{"formula": "cubic ScAuSn(110)/tetragonal BaS3(001)", "xc": "ML-r²SCAN+rVV10", "dipole-induced potential shift at the interface [eV]": -0.51}
{"formula": "orthorhombic Sb2Se3(101)/skutterudite IrAs3(100)", "xc": "ML-r²SCAN+rVV10", "dipole-induced potential shift at the interface [eV]": 0.02}
{"formula": "tetragonal XeF2(101)/rhombohedral YOF(0001)", "xc": "ML-r²SCAN+rVV10", "dipole-induced potential shift at the interface [eV]": -0.49}
{"formula": "tetragonal Ca4Sb2O(001)/tetragonal Zn3P2(001)", "xc": "ML-r²SCAN+rVV10", "dipole-induced potential shift at the interface [eV]": -0.60}
{"formula": "CrVO4-type InVO4(001)/cubic CdTe(110)", "xc": "ML-r²SCAN+rVV10", "dipole-induced potential shift at the interface [eV]": 0.00}
{"formula": "F-43m VFeSb(110) on P-43n Ag3PO4(110)", "xc": "ML-r²SCAN+rVV10", "dipole-induced potential shift at the interface [eV]": -0.48}
{"formula": "rutile-type RuO2(100)/ε-GaSe(0001)", "xc": "ML-r²SCAN+rVV10", "dipole-induced potential shift at the interface [eV]": 0.52}
{"formula": "R-3m ScAlCO(01-12) on Cmc21 Zn2PN3(100)", "xc": "ML-r²SCAN+rVV10", "dipole-induced potential shift at the interface [eV]": -0.25}
{"formula": "rhombohedral PtTe(0001)/kesterite-type Cu2ZnSnS4(100)", "xc": "ML-r²SCAN+rVV10", "dipole-induced potential shift at the interface [eV]": -0.29}
{"formula": "hexagonal MoTe2(0001)/tetragonal BaMoO4(001)", "xc": "ML-r²SCAN+rVV10", "dipole-induced potential shift at the interface [eV]": 0.00}
{"formula": "Fm-3m YSb(100) on Fm-3m Li3Sb(100), fit 2", "xc": "ML-r²SCAN+rVV10", "dipole-induced potential shift at the interface [eV]": 1.39}
{"formula": "Pnma NiGe(101) on C2/c BiVO4(010)", "xc": "ML-r²SCAN+rVV10", "dipole-induced potential shift at the interface [eV]": -0.38}